Machine-learning estimates for materials that may not exist

amorphous Ti0.49In0.33Ga0.18O1.745 / ML-r2SCAN+rVV10 (remark: a learned potential made the glass) / Young's modulus 115 GPa